{"formula": "amorphous Si61Sr39 oxide", "xc": "ML-r2SCAN meta-GGA", "remark": "a learned potential made the glass", "formation energy [eV/atom]": -3.10}
{"formula": "a-As0.2Sb0.17S0.63", "xc": "ML-r²SCAN+D3", "remark": "a learned potential made the glass", "formation energy [eV/atom]": -0.11}
{"formula": "amorphous As98Al2 oxynitride with 20% N", "xc": "ML-r2SCAN meta-GGA", "remark": "a learned potential made the glass", "formation energy [eV/atom]": -1.50}
{"formula": "a-Ge0.1As0.33Sb0.04Se0.53", "xc": "ML-r²SCAN+D3", "remark": "a learned potential made the glass", "formation energy [eV/atom]": -0.06}
{"formula": "a-Ge0.07Si0.11Sb0.21Te0.33S0.28", "xc": "ML-r²SCAN+D3", "remark": "a learned potential made the glass", "formation energy [eV/atom]": -0.19}
{"formula": "a-Si0.13As0.34Te0.06Se0.47", "xc": "ML-r²SCAN+D3", "remark": "a learned potential made the glass", "formation energy [eV/atom]": -0.12}
{"formula": "amorphous silicon yttrium strontium oxynitride (Y/(Si+Y+Sr) = 0.19, Sr/(Si+Y+Sr) = 0.05, N/(N+O) = 0.34)", "xc": "ML-r2SCAN meta-GGA", "remark": "a learned potential made the glass", "formation energy [eV/atom]": -2.40}
{"formula": "amorphous La52Si33Al15 oxide", "xc": "ML-r2SCAN meta-GGA", "remark": "a learned potential made the glass", "formation energy [eV/atom]": -3.42}
{"formula": "a-Ge0.31Si0.09As0.19S0.41", "xc": "ML-r²SCAN+D3", "remark": "a learned potential made the glass", "formation energy [eV/atom]": -0.19}
{"formula": "amorphous Ge17Ga6Se54S23", "xc": "ML-r²SCAN+D3", "remark": "a learned potential made the glass", "formation energy [eV/atom]": -0.16}
{"formula": "amorphous Si15Te79Se6", "xc": "ML-r²SCAN+D3", "remark": "a learned potential made the glass", "formation energy [eV/atom]": 0.04}
{"formula": "a-Si0.71La0.11Mg0.1Ti0.08O1.845", "xc": "ML-r2SCAN meta-GGA", "remark": "a learned potential made the glass", "formation energy [eV/atom]": -3.02}
{"formula": "amorphous silicon aluminum oxynitride (Al/(Si+Al) = 0.34, N/(N+O) = 0.28)", "xc": "ML-r2SCAN meta-GGA", "remark": "a learned potential made the glass", "formation energy [eV/atom]": -2.37}
{"formula": "a-Si0.15As0.05Sb0.08Te0.72", "xc": "ML-r²SCAN+D3", "remark": "a learned potential made the glass", "formation energy [eV/atom]": 0.05}
{"formula": "amorphous As9Si5Ga81Se5", "xc": "ML-r²SCAN+D3", "remark": "a learned potential made the glass", "formation energy [eV/atom]": -0.45}
{"formula": "a-Ge0.04Si0.14Te0.44Se0.38", "xc": "ML-r²SCAN+D3", "remark": "a learned potential made the glass", "formation energy [eV/atom]": -0.10}
{"formula": "a-Ge0.14Si0.13As0.14Te0.5Se0.09", "xc": "ML-r²SCAN+D3", "remark": "a learned potential made the glass", "formation energy [eV/atom]": 0.02}
{"formula": "amorphous Al51Si45Sc4 oxide", "xc": "ML-r2SCAN meta-GGA", "remark": "a learned potential made the glass", "formation energy [eV/atom]": -3.03}
{"formula": "amorphous silicon lanthanum oxynitride (La/(Si+La) = 0.06, N/(N+O) = 0.29)", "xc": "ML-r2SCAN meta-GGA", "remark": "a learned potential made the glass", "formation energy [eV/atom]": -2.33}
{"formula": "a-Ga0.07Si0.28Te0.12Se0.53", "xc": "ML-r²SCAN+D3", "remark": "a learned potential made the glass", "formation energy [eV/atom]": -0.34}
{"formula": "amorphous Si93La7 oxynitride with 27% N", "xc": "ML-r2SCAN meta-GGA", "remark": "a learned potential made the glass", "formation energy [eV/atom]": -2.38}
{"formula": "a-Si0.88Al0.09Mg0.03O1.93", "xc": "ML-r2SCAN meta-GGA", "remark": "a learned potential made the glass", "formation energy [eV/atom]": -2.92}
{"formula": "a-Ga0.07Ge0.17As0.21S0.55", "xc": "ML-r²SCAN+D3", "remark": "a learned potential made the glass", "formation energy [eV/atom]": -0.24}
{"formula": "amorphous Al52Si40Sc8 oxide", "xc": "ML-r2SCAN meta-GGA", "remark": "a learned potential made the glass", "formation energy [eV/atom]": -3.07}